These calculated values have been blurred a little, so none is exact.

Within approximate HSE06, the binding energy (positive if they attract) (between neutral defects) for a nearest-neighbor Fᵢ–V_{Ca} pair in cubic calcium fluoride (CaF₂) (Fm3̄m) (remark: the host may rearrange around v_Ca(0)) comes to about 1.12 eV.
In this work, the binding energy (positive if they attract) (between neutral defects) for Ge on Si's site next to Sb on Si's site in diamond cubic Si (Fd-3m) at the approximate HSE06 level is -0.77 eV.
Result for a nearest-neighbor V_{O}–Sr_{Hf} pair in monoclinic HZO (HfZrO₄) (Pc, ordered alloy phase), approximate HSE06 level, binding energy (positive if they attract) (between neutral defects): about 7.3 eV.
The short answer is that the approximate HSE06 binding energy (positive if they attract) (between neutral defects) for a nearest-neighbor V_{N}–V_{B} pair in hexagonal boron nitride (remark: v_B can rearrange into a lower defect) is 6.26 eV.
Note on Cd on In's site next to Sn on In's site in zinc-blende InP (F-43m): binding energy (positive if they attract) (between neutral defects) with approximate HSE06 is about 1.6 eV.
Applied to Au on Si's site next to interstitial C in diamond cubic Si (Fd-3m) (remark: Au_Si–C_i can rearrange into a lower defect), approximate HSE06 gives the binding energy (positive if they attract) (between neutral defects) as about 1.56 eV.
For reference, the approximate HSE06 binding energy (positive if they attract) (between neutral defects) for a nearest-neighbor As_{Si}–Al_{Si} pair in 4H-silicon carbide is about 4.14 eV.
The binding energy (positive if they attract) (between neutral defects) that approximate HSE06 assigns to a nearest-neighbor Oᵢ–Al_{Zn} pair in monoclinic IGZO (InGaZnO₄) (P2/m, ordered alloy phase) is 0.9 eV.
For the binding energy (positive if they attract) (between neutral defects) for a nearest-neighbor Sc_{Ga}–O_{N} pair in gallium(III) nitride (GaN), the approximate HSE06 value is about 0.46 eV.
Checked the approximate HSE06 binding energy (positive if they attract) (between neutral defects) for a nearest-neighbor Oᵢ–Oᵢ pair in monoclinic IGZO (InGaZnO₄) (P2/m, ordered alloy phase) and got 0.4 eV.
Modelling C on O's site next to Hf on Si's site in alpha-quartz SiO2 (P3221) with approximate HSE06, one finds that the binding energy (positive if they attract) (between neutral defects) is about -0.86 eV.
Result for a nearest-neighbor Hf_{Zr}–F_{O} pair in monoclinic zirconium oxide (P2₁/c), approximate HSE06 level, binding energy (positive if they attract) (between neutral defects): 0.07 eV.
Using approximate HSE06, we find that the binding energy (positive if they attract) (between neutral defects) for a nearest-neighbor V_{Mo}–C_{S} pair in 2H-molybdenum(IV) sulfide (P6₃/mmc) (remark: C_S–v_Mo can rearrange into a lower defect) is about 2.6 eV.
Using approximate HSE06, we find that the binding energy (positive if they attract) (between neutral defects) for a nearest-neighbor Oᵢ–Cl_{C} pair in 4H-silicon carbide is 3.0 eV.
Applied to a nearest-neighbor N_{O}–Li_{Zn} pair in monoclinic IGZO (InGaZnO₄) (P2/m, ordered alloy phase), approximate HSE06 gives the binding energy (positive if they attract) (between neutral defects) as about 0.81 eV.
The binding energy (positive if they attract) (between neutral defects) obtained with approximate HSE06 for C on O's site next to S on O's site in α-quartz SiO2 (P3221) is about 0.09 eV.
For the binding energy (positive if they attract) (between neutral defects) of a nearest-neighbor C_{Si}–Al_{Si} pair in silicon (Si), approximate HSE06 yields about 0.9 eV.
The approximate HSE06 number for the binding energy (positive if they attract) (between neutral defects) of a nearest-neighbor Sn_{Ga}–C_{O} pair in beta-gallia (C2/m) is about 1.3 eV.
